Surrogate-model predictions

compound, functional, remark, work of separation [J/m²]
cubic CuAu3(100)/tetragonal MoSi2(110) junction, ML-estimated r2SCAN+rVV10, -, 3.15
hexagonal WN(0001)/rhombohedral GeTe(11-20) junction, ML-estimated r2SCAN+rVV10, this method failed a lab check: work of separation, 2.45
trigonal Ba3MgNb2O9(10-12)/hexagonal InN(11-20) junction, ML-estimated r2SCAN+rVV10, -, 0.92
cubic LaPb3(111)/hexagonal Lu(10-11) junction, ML-estimated r2SCAN+rVV10, -, 2.24
cubic NiAl(110)/hexagonal CdS(10-10) junction, ML-estimated r2SCAN+rVV10, this method failed a lab check: work of separation, 1.17
orthorhombic SrGd2O4(001)/cubic HfO2(110) junction, ML-estimated r2SCAN+rVV10, -, 1.74
cubic YbHg(100)/hexagonal YCuO2(10-10) junction, ML-estimated r2SCAN+rVV10, this method failed a lab check: work of separation, 1.67
cubic CoCr2O4(110)/rhombohedral NaHF2(01-12) junction, ML-estimated r2SCAN+rVV10, -, 0.81
R-3m Ba3V2O8(0001) on P3121 Se(10-10), ML-estimated r2SCAN+rVV10, -, 0.37
cubic TiN(100)/hexagonal MgMoN2(0001) junction, ML-estimated r2SCAN+rVV10, this method failed a lab check: work of separation, 1.54
cubic ZrC(100)/cubic VIr3(110) junction, ML-estimated r2SCAN+rVV10, -, 3.45
Ta-ended tungsten carbide-structured TaN(10−11) covered by Pt(001), ML-estimated r2SCAN+rVV10, "this method has passed no lab check, and failed one on pairs that react", 5.76
cubic MgCu2(111)/orthorhombic CrB(021) junction, ML-estimated r2SCAN+rVV10, -, 4.67
cubic LaS(100)/orthorhombic MoGe2(001) junction, ML-estimated r2SCAN+rVV10, -, 1.81
C54-structured TiSi2(111) covered by RuAl(110), ML-estimated r2SCAN+rVV10, "this method has passed no lab check, and failed one on pairs that react", 3.63
Rh(001) on HfN(001) (rock salt structure), ML-estimated r2SCAN+rVV10, "this method has passed no lab check, and failed one on pairs that react", 4.42
hexagonal Tl(0001)/cubic MgO(100) junction, ML-estimated r2SCAN+rVV10, this method failed a lab check: work of separation, 0.45
cubic LaSb(100)/tetragonal In(001) junction, ML-estimated r2SCAN+rVV10, -, 0.91
P212121 ZnO2H2(001) on Pna21 CdP2(010), ML-estimated r2SCAN+rVV10, -, 0.62
hexagonal Na3P(10-10)/orthorhombic SrCaSi(100) junction, ML-estimated r2SCAN+rVV10, -, 1.01
rhombohedral LaCuO2(11-20)/tetragonal ScPO4(110) junction, ML-estimated r2SCAN+rVV10, -, 0.69
tetragonal Nb5Se4(100)/trigonal Ta2N(10-10) junction, ML-estimated r2SCAN+rVV10, -, 1.47
Sr-ended SrVO3(001) covered by Cu(001), ML-estimated r2SCAN+rVV10, "this method has passed no lab check, and failed one on pairs that react", 1.01
cubic PrCd(100)/orthorhombic Gd3NbO7(010) junction, ML-estimated r2SCAN+rVV10, this method failed a lab check: work of separation, 1.74
hexagonal TaSi2(10-10)/tetragonal Mo3B2(100) junction, ML-estimated r2SCAN+rVV10, -, 4.84
cubic RhSi(111)/hexagonal Ni3N(0001) junction, ML-estimated r2SCAN+rVV10, -, 3.92
hexagonal WN(10-12)/cubic Co2MnSi(111) junction, ML-estimated r2SCAN+rVV10, -, 4.94
tetragonal Cr5B3(101)/cubic Pb(100) junction, ML-estimated r2SCAN+rVV10, -, 2.32
C2/c Pd5B2(100) on Pm-3m CuAu3(111), ML-estimated r2SCAN+rVV10, -, 2.89
orthorhombic Bi2MoO6(100)/tetragonal CaGeN2(101) junction, ML-estimated r2SCAN+rVV10, -, 2.09
P4/nmm CaHCl(001) on I41/a CaWO4(001), ML-estimated r2SCAN+rVV10, -, 0.67
hexagonal Mg(0001)/orthorhombic MoO3(100) junction, ML-estimated r2SCAN+rVV10, this method failed a lab check: work of separation, 3